Estimates, from a fitted model

Columns: ML-estimated volume per atom [Å³]; ML-estimated thermal expansion coefficient [10⁻⁶/K]
SmIO (space group #129): 24.7 18.3
MgMn3H6Pd2O12: 9.14 12.1
Cs3Ta2I9: 41.3 32.9
NdSi2Au1.9Ag0.1: 18.65 13.1
Ca5Nb6O20: 12.62 9.6
RbAsI2OF6: 20.1 31.8
NaGaS2: 22.3 16.4
Rb2H6PtO6: 11.57 25.1
YTlGeTe4: 32.5 15.7
Cs2ZnRu(CN)6 (space group #225): 18.71 13.0
NdTeF: 22.5 13.9
CuN2O3As2: 14.66 17.4
Tm14TlHg: 28.7 12.8
Mn4Cd7Bi6: 25.0 18.8
OsSCl5: 25.8 28.3
HK2N: 20.8 29.4